Output of a DFT surrogate for real and hypothetical materials.

| Formula | Method | Remark | ρ [g/cm³] |
|---|---|---|---|
| amorphous Ni43P12Zr45 | ML-DFT (r2SCAN) | a learned potential made the glass | 7.23 |
| amorphous Ge16P3S36Sb45 | ML-r2SCAN+rVV10 | a learned potential made the glass | 4.67 |
| amorphous Hf46Zr34Si20 oxynitride with 12% N | ML-r2SCAN+rVV10 | a learned potential made the glass | 6.83 |
| amorphous Al0.33Ga0.24Zn0.22In0.21O1.39 | ML-r2SCAN+rVV10 | a learned potential made the glass | 4.97 |
| amorphous Sb4Te91W5 | ML-r2SCAN+rVV10 | a learned potential made the glass | 5.82 |
| amorphous As10Hf12Se78 | ML-r2SCAN+rVV10 | a learned potential made the glass | 5.01 |
| amorphous Zn0.62Si0.14Lu0.14Sn0.1O1.31 | ML-r2SCAN+rVV10 | a learned potential made the glass | 5.93 |
| amorphous B31Co64Fe5 | ML-DFT (r2SCAN) | a learned potential made the glass | 8.00 |
| amorphous Ti0.65La0.22Bi0.07Pb0.06O1.795 | ML-r2SCAN+rVV10 | a learned potential made the glass | 5.33 |
| amorphous Hf0.58Zr0.3Ta0.12O2.06 | ML-r2SCAN+rVV10 | a learned potential made the glass | 8.16 |
| amorphous In38Se39Si23 | ML-r2SCAN+rVV10 | a learned potential made the glass | 5.04 |
| amorphous Si79Zr18Al3 oxide | ML-r2SCAN+rVV10 | a learned potential made the glass | 2.69 |
| amorphous B23Fe67W10 | ML-DFT (r2SCAN) | a learned potential made the glass | 9.03 |
| amorphous Si20Ta13Ti67 | ML-DFT (r2SCAN) | a learned potential made the glass | 6.13 |
| amorphous Si0.58Al0.27Zn0.15OxNy (N/(N+O) = 0.65) | ML-r2SCAN+rVV10 | a learned potential made the glass | 3.24 |
| amorphous As5Se88Sn7 | ML-r2SCAN+rVV10 | a learned potential made the glass | 4.37 |